Approximate values from a learned model for known or invented materials

With ML-r²SCAN+D4, we obtain for a neutral vacant Te site (Va(Te)) in BiErTe3 [R3m] (under tellurium-rich conditions) an energy of formation of 2.11 eV.

With ML-DFT-r2SCAN, we obtain for a neutral vacant Ba site (Va(Ba)) in Sc2BaGe3O10 [P21/m] (under barium-rich conditions) an energy of formation of 11.25 eV.

With ML-DFT-r2SCAN, we obtain for a neutral Co vacancy in Sc6Cr2Co3Sb3W4 [R32] (Co-rich) an energy of formation of 1.38 eV.

With ML-DFT-r2SCAN, we obtain for a neutral vacant O site (Va(O)) in NaFr2AsO4 [P21/m] (under oxygen-rich conditions) an energy of formation of 2.99 eV.

With ML-DFT-r2SCAN, we obtain for a neutral vacant Lu site (Va(Lu)) in ScLu3O6 [R-3] (under lutetium-rich conditions) an energy of formation of 14.08 eV.

Calculations on a neutral vacant O site (Va(O)) in BeLi5SbSiO8 [P-42m] (under oxygen-rich conditions) with ML-DFT-r2SCAN yield an energy of formation of 3.55 eV.

Calculations on a neutral vacant B site (Va(B)) in ErAl3B4O12 [C2/m] (under boron-rich conditions) with ML-DFT-r2SCAN yield an energy of formation of 10.10 eV.

Calculations on a neutral vacant O site (Va(O)) in ZnO2 [Pnma] (under oxygen-rich conditions) with ML-r²SCAN+U yield an energy of formation of 0.15 eV.

With ML-DFT-r2SCAN, we obtain for a neutral vacant Rh site (Va(Rh)) in RhZrB4 [Pbam] (under rhodium-rich conditions) an energy of formation of 1.82 eV.

With ML-DFT-r2SCAN, we obtain for a neutral S vacancy in S2Si [Pnma] (S-rich) an energy of formation of 2.16 eV.

With ML-r²SCAN+rVV10, we obtain for a neutral Se vacancy in Mg2CdSe3 [P3121] (Se-rich) an energy of formation of 3.30 eV.

Calculations on a neutral vacant Ni site (Va(Ni)) in NiSrSi [P3] (under nickel-rich conditions) with ML-DFT-r2SCAN yield an energy of formation of 1.55 eV.

Calculations on a neutral vacant O site (Va(O)) in KSbTeO6 [Imma] (under oxygen-rich conditions) with ML-DFT-HSE06 yield an energy of formation of 2.36 eV.

Calculations on a neutral vacant Cu site (Va(Cu)) in CuPtZr4 [I422] (under copper-rich conditions) with ML-DFT-PBEsol yield an energy of formation of 1.41 eV.

With ML-DFT-r2SCAN, we obtain for a neutral vacant Mn site (Va(Mn)) in Mn2MgSe4 [Fd-3m] (under manganese-rich conditions) an energy of formation of 3.27 eV.

Calculations on a neutral vacant P site (Va(P)) in Sc5Si2P2 [Cmce] (under phosphorus-rich conditions) with ML-r²SCAN+rVV10 yield an energy of formation of 4.30 eV.

With ML-DFT-r2SCAN, we obtain for a neutral vacant Ge site (Va(Ge)) in CrZn2Mn3Ge3S9 [C2/m] (under germanium-rich conditions) an energy of formation of 0.42 eV.

Calculations on a neutral Al vacancy in Y2Ir3AlSi4 [P-4m2] (Al-rich) with ML-DFT-r2SCAN yield an energy of formation of 1.71 eV.

With ML-DFT-r2SCAN, we obtain for a neutral vacant Ge site (Va(Ge)) in In2TiGe [P21/c] (under germanium-rich conditions) an energy of formation of 1.06 eV.

Calculations on a neutral Sc vacancy in Sc2TaGaC2 [P63/mmc] (Sc-rich) with ML-DFT-r2SCAN yield an energy of formation of 4.83 eV.

With ML-DFT-r2SCAN, we obtain for a neutral vacant Sb site (Va(Sb)) in PtSc6Sb2 [P-62m] (under antimony-rich conditions) an energy of formation of 4.22 eV.

With ML-DFT-r2SCAN, we obtain for a neutral Ir vacancy in ZrIrGa [P-62c] (Ir-rich) an energy of formation of 2.60 eV.

With ML-r²SCAN+rVV10, we obtain for a neutral vacant Ca site (Va(Ca)) in InAgCaSe3 [Cm] (under calcium-rich conditions) an energy of formation of 5.16 eV.

Calculations on a neutral vacant Zr site (Va(Zr)) in RhZr2As [P21/m] (under zirconium-rich conditions) with ML-DFT-r2SCAN yield an energy of formation of 3.22 eV.

Calculations on a neutral Sr vacancy in Sr2FeTaO6 [Fm-3m] (Sr-rich) with ML-DFT-r2SCAN yield an energy of formation of 8.74 eV.

With ML-DFT-r2SCAN, we obtain for a neutral Y vacancy in Y3Rh6Al2 [Im-3m] (Y-rich) an energy of formation of 4.09 eV.

Calculations on a neutral vacant O site (Va(O)) in Mn4BiSr3O12 [Pm] (under oxygen-rich conditions) with ML-DFT-r2SCAN yield an energy of formation of 2.54 eV.

Calculations on a neutral vacant N site (Va(N)) in PtSr3N [Pnma] (under nitrogen-rich conditions) with ML-DFT-r2SCAN yield an energy of formation of 1.44 eV.

Calculations on a neutral vacant O site (Va(O)) in Ti5CaBa4O15 [P4/mmm] (under oxygen-rich conditions) with ML-DFT-r2SCAN yield an energy of formation of 4.70 eV.

With ML-r²SCAN+rVV10, we obtain for a neutral vacant Cu site (Va(Cu)) in GaCuRhTa [F-43m] (under copper-rich conditions) an energy of formation of 0.34 eV.

Calculations on a neutral vacant O site (Va(O)) in Ta2MnO6 [P321] (under oxygen-rich conditions) with ML-r²SCAN+U yield an energy of formation of 6.41 eV.

With ML-DFT-r2SCAN, we obtain for a neutral vacant Lu site (Va(Lu)) in WLu6O12 [R-3] (under lutetium-rich conditions) an energy of formation of 13.36 eV.